These notes report only estimates from a machine-learned model of what the named methods would give, not calculations or measurements. Some random noise has been added.

Property: relaxed separation work; system: Mo(110) bonded to NbB(111) (CrB structure) with Si at 0.73 monolayer coverage in between (remark: not checked against measurements); ML-predicted r2SCAN value: 3.3 J/m2.
The ML-predicted r2SCAN+rVV10 relaxed separation work for Pt(111) deposited over H at a dose of 1.0e15 cm^-2 on ZrO2(001) (tetragonal zirconia structure) (remark: this method failed a lab check: a work of adhesion's change between two substrates) is 0.4 J/m².
With exchange and correlation described by ML-predicted r2SCAN+rVV10, the relaxed work of separation for Na(110) on polar orthorhombic hafnia-type ZrO2(210) with Zr at a coverage of 1.67 ML trapped beneath the film (remark: this method failed a lab check: a work of adhesion's change between two substrates) is 0.9 J/m².
Property: work of separation; system: the Cr(110)/Pd2Si(11-21) (Fe2P structure) boundary decorated with an amount of Si equivalent to 0.81 ML (remark: this method has passed no lab check, and failed one on pairs that react); ML-predicted r2SCAN+rVV10 value: about 2.4 J/m2.
Going by ML-predicted r2SCAN+rVV10, the interfacial work of separation for the Sn(100)/SnO2(101) (rutile structure) interface after the addition of 11.0 atoms of Cl per square nanometre (remark: this method failed a lab check: a work of adhesion's change between two substrates) should be about 0.8 J/m².
We report the ML-predicted r2SCAN+rVV10 relaxed film-substrate work of separation for Mo(110) in contact with TaN(001) (rock salt structure) across an interface containing B at a coverage of 0.64 ML (remark: this method has passed no lab check, and failed one on pairs that react) as 4.0 J/m2.
Next is the interface between Mo(110) and AlPO4(10-12) (berlinite structure) containing N at a dose of 1.3e15 cm^-2 (remark: not checked against measurements), where ML-predicted r2SCAN puts the relaxed separation work at 0.1 J/m2.
In the case of Ta(110) on rock salt-type ZrN(001) with 5.7 atoms of H per square nanometre where the two meet (remark: this method has passed no lab check, and failed one on pairs that react), the relaxed separation energy per unit area from ML-predicted r2SCAN+rVV10 is about 2.6 J/m².
Estimated work of separation (relaxed, with the impurity staying on whichever surface gives the lower energy) for the In(101)/fluorite-type CeO2(111) boundary decorated with 0.56 ML of P (remark: this method failed a lab check: a work of adhesion's change between two substrates) (ML-predicted r2SCAN+rVV10): 0.6 J/m².
Result for V(110) on X1 oxyorthosilicate-type La2SiO5(-101) with 8.3e14 N atoms per square centimetre between them (remark: not checked against measurements), ML-predicted r2SCAN level, relaxed adhesion energy (work per area to split the interface, minimized over which surface keeps the impurity): 1.2 J/m2.
The relaxed interfacial work of separation obtained with ML-predicted r2SCAN+rVV10 for the Pt3Sn(111)/V-ended VB2(0001) (aluminium diboride structure) interface after the addition of B impurities at 6.0e14 cm⁻² (remark: this method has passed no lab check, and failed one on pairs that react) is about 4.6 J/m2.
